Estimates for ideal, clean interfaces

surrogate r²SCAN+rVV10 gives V3B2 (201)/Sc2Te3 (001) (remark: this method failed a lab check: work of separation) a work of interfacial separation of 1.79 J/m².

surrogate r²SCAN+rVV10 gives PtCoO2 (0001)/hexagonal ZnS (10-10) [4H polytype] (remark: this method failed a lab check: work of separation) a work of interfacial separation of 2.58 J/m².

surrogate r²SCAN+rVV10 gives LuRh2 (110)/Rh (111) a work of interfacial separation of 3.95 J/m².

surrogate r²SCAN+rVV10 predicts that Ti2GaN (10-10)/BaZrO3 (110) (remark: this method failed a lab check: work of separation) has a work of interfacial separation of 1.22 J/m².

surrogate r²SCAN+rVV10 predicts that Ni3B (010)/Mg4Nb2O9 (0001) (remark: this method failed a lab check: work of separation) has a work of interfacial separation of 2.05 J/m².

surrogate r²SCAN+rVV10 gives LuS (100)/Na (100) a work of interfacial separation of 0.39 J/m².

surrogate r²SCAN+rVV10 predicts that V6C5 (0001)/Al4CO4 (110) (remark: this method failed a lab check: work of separation) has a work of interfacial separation of 1.71 J/m².

surrogate r²SCAN+rVV10 gives TiN (100)/SrHCl (001) (remark: this method failed a lab check: work of separation) a work of interfacial separation of 0.45 J/m².

surrogate r²SCAN+rVV10 gives P4/mbm Mo3B2(201) on Fm-3m DyH2(110) a work of interfacial separation of 2.42 J/m².

surrogate r²SCAN+rVV10 gives Zr (0001)/ZrB2 (10-11) a work of interfacial separation of 4.27 J/m².

surrogate r²SCAN+rVV10 gives Ir2Si (010)/Zr5Te4 (100) a work of interfacial separation of 2.42 J/m².

surrogate r²SCAN+rVV10 gives InTe (111)/Dy2O2Te (103) (remark: this method failed a lab check: work of separation) a work of interfacial separation of 0.64 J/m².

surrogate r²SCAN+rVV10 predicts that NbO (100)/Cu2GeTe3 (010) has a work of interfacial separation of 2.04 J/m².

surrogate r²SCAN+rVV10 predicts that HfSi2 (001)/Ta2N (11-2-1) has a work of interfacial separation of 4.06 J/m².

surrogate r²SCAN+rVV10 predicts that P63/mmc Sr(0001) on R-3m RbLuO2(10-14) (remark: this method failed a lab check: work of separation) has a work of interfacial separation of 0.48 J/m².

surrogate r²SCAN+rVV10 gives TaB2 (0001)/PdCu3 (111) a work of interfacial separation of 4.44 J/m².

surrogate r²SCAN+rVV10 gives ZrRu (100)/TmIn3 (111) a work of interfacial separation of 3.38 J/m².

surrogate r²SCAN+rVV10 predicts that TiAlN2 (110) [rock salt (100)]/LaCu2 (10-11) has a work of interfacial separation of 1.46 J/m².

surrogate r²SCAN+rVV10 predicts that P6/mmm AlB2(0001) on F-43m InAs(100) (remark: this method failed a lab check: work of separation) has a work of interfacial separation of 1.56 J/m².

surrogate r²SCAN+rVV10 predicts that Cu (111)/Tl (10-11) has a work of interfacial separation of 1.73 J/m².

surrogate r²SCAN+rVV10 predicts that PtSi (100)/CuAu3 (100) has a work of interfacial separation of 2.85 J/m².

surrogate r²SCAN+rVV10 gives AcH2 (111)/Nb6C5 (11-1) a work of interfacial separation of 2.14 J/m².

surrogate r²SCAN+rVV10 gives TaC (100)/In (101) a work of interfacial separation of 1.19 J/m².

surrogate r²SCAN+rVV10 gives ScPt (111)/ZrTe5 (010) a work of interfacial separation of 1.54 J/m².